ML-r2SCAN gives K3ErF6 in P2_1/c a centre of the most intense infrared absorption band of 378 1/cm.